Estimated by a model fitted to DFT

surrogate r2SCAN+rVV10 gives orthorhombic NiGe(001) with a 3C-Ag(100) overlayer a work per unit area to separate the interface into two free surfaces of 2.06 J/m^2.

surrogate r2SCAN+rVV10 gives P63/mmc C(0001) on R3m Sb2TeSe2(0001) (remark: this method failed a lab check: work of separation) a work per unit area to separate the interface into two free surfaces of 0.32 J/m^2.

surrogate r2SCAN+rVV10 gives Pnnm FeAs2(101) on P4/nmm BaZrN2(001) a work per unit area to separate the interface into two free surfaces of 1.01 J/m^2.

surrogate r2SCAN+rVV10 predicts that tetragonal PbTiO3(210) with a CsCl-type HoRh(110) overlayer (remark: this method failed a lab check: work of separation) has a work per unit area to separate the interface into two free surfaces of 2.43 J/m^2.